formula, space group, method, estimated bandgap [eV]
Sc4CaC2Sb, P-6m2, ML-r2SCAN, 0.0
LiMnTe2, P-31m, ML-r2SCANh, 0.0
Ca7Sn16TcO32, Cm, ML-r2SCAN, 1.2
La3S3Se, I4_132, ML-r2SCAN+rVV10, 0.0
CaZr2Se3, R-3m, ML-r2SCAN, 0.0
CaSc10Zn2Si4Ge4, I4mm, ML-r2SCAN, 0.0
Ba3Mg2P2F4, I4/mmm, ML-r2SCAN, 1.9
HfZrCu2, P1, ML-r2SCAN, 0.0